| crystal | symmetry | system | functional | remark | result |
|---|---|---|---|---|---|
| cubic NiAl(110)/high-temperature BaSiO₃(001) interface | - | - | ML-r2SCAN+rVV10 with HSE06 band edges | this method failed a lab check | n-SBH 1.93 eV |
| triclinic C₁₂H₁₀Tb₂O₁₆ | P1̄, No. 2 | - | ML-r2SCAN+rVV10 | 4f levels left out | estimated electronic band gap 3.72 eV |
| orthorhombic In₂Ti₅O₂ | Imma, No. 74 | - | ML-DFT-r2SCAN | - | E_f -1.32 eV/atom |
| orthorhombic Cu₂Sr₃O₄Br₂ | Pmma, No. 51 | - | ML-r2SCAN+U | - | E_f -2.16 eV/atom |
| orthorhombic Fe₂KCl₃ | Cmcm, No. 63 | - | ML-DFT-r2SCAN | - | electron effective mass m* 6.9 m_0 |
| amorphous C22B37N18Si23 at 2.329 g/cm³ | - | - | ML-DFT-r2SCAN | a learned potential made the glass | DC dielectric constant 11.4 |
| monoclinic NiCo₃P₄ | P2/m, No. 10 | - | ML-DFT-r2SCAN | - | bulk modulus 190 GPa |
| tetragonal Y₂SmO₄Br | P4/mmm, No. 123 | - | ML-DFT-r2SCAN | - | ε_∞ 3.90 |
| 1L MoSe₂/NbC(100) interface | - | - | ML-r2SCAN+rVV10 | - | unrelaxed separation energy per unit area 0.67 J/m² |
| Os(0001) in contact with NiSi₂(110) (fluorite structure) | - | - | ML-r2SCAN+rVV10 | this method failed a lab check | W_sep 4.37 J/m² |
| trigonal Sr₅Ge₂As₂P₂ | P3₁, No. 144 | S_P center | an ML model of the study of a defect (r2SCAN+rVV10, against HSE06's band edges) | further charges may be stable | formation energy of the defect with the Fermi level at mid-gap, under growth conditions that favour it 0.97 eV |
| monoclinic Ti₃Ge₃WN₁₀ | Cm, No. 8 | - | ML-DFT-r2SCAN | - | electron effective mass m* 0.76 m_0 |